These notes report only estimates from a machine-learned model of what the named methods would give, not calculations or measurements. Some random noise has been added.

Going by ML-predicted DFT-r2SCAN, the relaxed adhesion energy (work per area to split the interface, minimized over which surface keeps the impurity) for an interface holding 2.5 atoms of S per square nanometre between Ni(001) and lithium niobate-structured LiTaO₃(112̄0) (remark: not checked against measurements) should be 0.5 J/m2.
Using ML-predicted r2SCAN+rVV10, we find that the relaxed adhesion energy (work per area to split the interface, minimized over which surface keeps the impurity) for Mg(0001) bonded to bixbyite-structured Sc₂O₃(110) with O at an areal density of 12.5 nm^-2 in between (remark: this method failed a lab check: a work of adhesion's change between two substrates) is about 1.7 J/m2.
Going by ML-predicted r2SCAN+rVV10, the work of separation (relaxed separated slabs minus the joined interface, per unit area, with the impurity on its preferred side) for the Mg(0001)-on-β-YF3-structured YF₃(010) interface carrying 0.83 ML of Cl (remark: this method failed a lab check: a work of adhesion's change between two substrates) should be 0.4 J/m2.
In this work, the relaxed work of separation (cost per unit area of detaching the film, with the impurity on the more favourable face) for the interface between NiAl(110) and fluorite-structured NiSi₂(110) containing 8.8e14 Cr atoms per square centimetre (remark: not checked against measurements) at the ML-predicted DFT-r2SCAN level is 2.5 J/m2.
The relaxed film-substrate work of separation obtained with ML-predicted DFT-r2SCAN for the Ru(0001)-on-HfO₂(001) (tetragonal zirconia type) interface carrying 1.3e15 O atoms per square centimetre (remark: not checked against measurements) is 0.1 J/m2.
If you need the relaxed work of separation (impurity left on the energetically preferred surface) for the interface between Rh(111) and FeSi-structured CoSi(001) containing Ti at a dose of 4.2e14 cm^-2 (remark: this method has passed no lab check, and failed one on pairs that react), ML-predicted r2SCAN+rVV10 gives 4.1 J/m2.
When spinel-structured MgGa₂O₄(001) coated with Ni(001), with a sheet density of 8.7e14 Cl atoms per cm² at the boundary (remark: this method failed a lab check: a work of adhesion's change between two substrates) is treated with ML-predicted r2SCAN+rVV10, the relaxed work of adhesion is 0.51 J/m2.
